Machine-learning estimates, not calculations

[ML-estimated HSE06] α-Al2O3, Sn_Al-Y_Al complex (remark: shallow levels aren't counted): +1/-1 ionization level above the VBM = 5.73 eV
[estimated HSE06] HfZrO4 (Pc), La on Hf's site next to Sr on Zr's site, an ordered alloy (remark: shallow levels aren't counted): energy of the +1/0 transition above the valence band top = 0.62 eV
[ML-predicted HSE06] monoclinic ZrO2, single Sc atom replacing Zr immediately neighbouring the S_O substitutional defect (remark: shallow levels aren't counted): location of ε(+5/+3) above the valence band edge = 1.18 eV
[surrogate HSE06] 2H-WSe2, Na on W's site next to a vacancy of W (remark: shallow levels aren't counted): energy of the 0/-1 transition above the valence band top = 0.31 eV
[ML-estimated HSE06] β-Ga2O3, nearest-neighbor pair of interstitial Mn and Ag substituting for Ga (remark: shallow levels aren't counted): location of ε(+3/+2) above the valence band edge = 0.41 eV
[ML-HSE06] alpha-quartz SiO2 (P3221), first-neighbour pair formed by C at an interstitial site and a single Sn atom replacing Si (remark: shallow levels aren't counted): transition level above valence band (0/-1) = 5.18 eV
[ML-predicted HSE06] α-GaN, Ta at a site normally held by Ga directly beside the Mn_Ga substitutional defect (remark: shallow levels aren't counted): transition level for +1/0 relative to the VBM = 2.84 eV
[estimated HSE06] A-type La2O3, Fe on La's site next to Ti on La's site (remark: shallow levels aren't counted): thermodynamic charge transition level (+2/+1) from the valence band = 0.93 eV
[ML-estimated HSE06] rhombohedral perovskite LaAlO3, missing aluminum atom next to a lanthanum vacancy (remark: shallow levels aren't counted): transition level above valence band (-3/-4) = 1.61 eV
[ML-HSE06] 3C-SiC (F-43m), extra Cu atom between lattice sites immediately neighbouring As occupying one C site (remark: shallow levels aren't counted): E(+2/0) − E_VBM = 1.68 eV
[ML-estimated HSE06] h-BN, Nb on B's site next to O on N's site (remark: shallow levels aren't counted): -1/-2 charge-state transition energy above the VBM = 5.53 eV
[estimated HSE06] crystalline InGaZnO4, with Ga and Zn ordered in rows, V_In vacancy beside arsenic substituting for zinc (remark: shallow levels aren't counted): +1/0 level, VBM-referenced = 0.81 eV
[estimated HSE06] diamond cubic Si (Fd-3m), single Zn atom replacing Si with Cl at an interstitial site as its nearest neighbour (remark: shallow levels aren't counted): transition level above valence band (+1/0) = 0.2 eV
[ML-estimated HSE06] m-HfO2, Mn on Hf's site next to Sr on Hf's site (remark: shallow levels aren't counted): thermodynamic +2/+1 level above the valence band = 0.36 eV
[ML-HSE06] bulk 2H-MoS2, substitutional Re on the Mo site next to substitutional B on the Mo site (remark: shallow levels aren't counted): transition level above valence band (-1/-2) = 0.97 eV
[ML-predicted HSE06] quartz-type GeO2, Ag on Ge's site next to Y on Ge's site (remark: shallow levels aren't counted): location of ε(-2/-3) above the valence band edge = 3.99 eV
[ML-estimated HSE06] wurtzite AlN (P63mc), nearest-neighbour pair of one Hf atom in place of a host Al atom and the Na_Al substitutional defect (remark: shallow levels aren't counted): 0/-1 charge-state transition energy above the VBM = 1.25 eV
[estimated HSE06] zinc-blende GaAs (F-43m), nearest-neighbour pair of the As monovacancy and one Se atom in place of a host As atom (remark: shallow levels aren't counted): ε(+2/0) referenced to the valence band edge = 0.48 eV
[ML-HSE06] SiGe, ordered as zinc blende (the real alloy is random), Na on Si's site next to interstitial Be (remark: shallow levels aren't counted): +1/-1 charge-state transition energy above the VBM = 0.29 eV
[ML-estimated HSE06] wurtzite ZnO, substitutional arsenic on the oxygen sublattice paired with zirconium substituting for zinc (remark: shallow levels aren't counted): (+3/+2) level measured from the valence band maximum = 0.06 eV
[ML-HSE06] periclase (MgO), missing O atom paired with an extra, interstitial Be atom (remark: shallow levels aren't counted): +2/0 level, VBM-referenced = 5.8 eV
[ML-estimated HSE06] fluorite CaF2, Sc_Ca-Si_Ca pair (remark: shallow levels aren't counted): ε(-2/-3) above the valence band maximum = 9.1 eV
[ML-HSE06] rutile TiO2 (P42/mnm), hafnium at a titanium site beside substitutional fluorine on the oxygen sublattice (remark: shallow levels aren't counted): ε(+1/0) above the valence band maximum = 3.11 eV
[ML-predicted HSE06] diamond, interstitial Cr paired with a N interstitial (remark: shallow levels aren't counted): position of the +2/+1 level above the VBM = 0.24 eV